Values estimated by a neural network for known or invented materials (not calculations).

| formula | method | remark | result |
|---|---|---|---|
| interface of In0.25Ga0.75As0.25Sb0.75 with Hg0.375Zn0.0625Mg0.5625Se on InP(001) | ML-HSE06 + spin-orbit coupling | this method failed a lab check | barrier height for holes going from In0.25Ga0.75As0.25Sb0.75 to Hg0.375Zn0.0625Mg0.5625Se 1.6 eV |
| interface of InGaP (In fraction 0.4375) with Ge on In0.375Al0.625As(001) | ML-HSE06 + spin-orbit coupling | this method failed a lab check | barrier height for holes going from In0.4375Ga0.5625P to Ge -0.9 eV |
| interface of AlAs with GeSn (Sn fraction 0.125) on Si(001) | ML-HSE06 + spin-orbit coupling | this method failed a lab check | barrier height for holes going from AlAs to Ge0.875Sn0.125 -1.5 eV |
| In0.5625Al0.4375P/In0.25Ga0.75As0.5P0.5 on InP(001) | ML-HSE06 + spin-orbit coupling | this method failed a lab check | barrier height for holes going from In0.5625Al0.4375P to In0.25Ga0.75As0.5P0.5 -0.5 eV |
| Si0.03125Ge0.875Sn0.09375/Cd0.0625Mg0.9375S0.75Se0.25 on ZnSe(001) | ML-HSE06 + spin-orbit coupling | this method failed a lab check | barrier height for holes going from Si0.03125Ge0.875Sn0.09375 to Cd0.0625Mg0.9375S0.75Se0.25 2.5 eV |
| interface of AlP with In0.5Ga0.5As0.125P0.875 on AlP(001) | ML-HSE06 + spin-orbit coupling | this method failed a lab check | barrier height for holes going from AlP to In0.5Ga0.5As0.125P0.875 -0.9 eV |
| interface of GaAsSb (Sb fraction 0.5) with InGaAs (In fraction 0.5625) on In0.875Al0.125As(001) | ML-HSE06 + spin-orbit coupling | this method failed a lab check | barrier height for holes going from GaAs0.5Sb0.5 to In0.5625Ga0.4375As 0.3 eV |
| interface of In0.5Al0.3125Ga0.1875Sb with InSb on In0.81Al0.19As(001) | ML-HSE06 + spin-orbit coupling | this method failed a lab check | barrier height for holes going from In0.5Al0.3125Ga0.1875Sb to InSb -0.3 eV |
| interface of Al0.125Ga0.875As0.4375Sb0.5625 with In0.875Ga0.125As0.4375P0.5625 on InP(001) | ML-HSE06 + spin-orbit coupling | this method failed a lab check | barrier height for holes going from Al0.125Ga0.875As0.4375Sb0.5625 to In0.875Ga0.125As0.4375P0.5625 0.6 eV |
| interface of Zn0.5625Cd0.0625Mg0.375S0.125Te0.875 with AlAsSb (Sb fraction 0.875) on In0.75Al0.25As(001) | ML-HSE06 + spin-orbit coupling | this method failed a lab check | barrier height for holes going from Zn0.5625Cd0.0625Mg0.375S0.125Te0.875 to AlAs0.125Sb0.875 -0.7 eV |
| Cd0.125Mg0.875Se/In0.0625Ga0.9375Sb on InAs(110) | ML-HSE06 + spin-orbit coupling | this method failed a lab check | barrier height for holes going from Cd0.125Mg0.875Se to In0.0625Ga0.9375Sb -2.3 eV |
| In0.5Al0.5As/GaAs on In0.25Al0.75As(001) | ML-HSE06 + spin-orbit coupling | this method failed a lab check | barrier height for holes going from In0.5Al0.5As to GaAs -0.3 eV |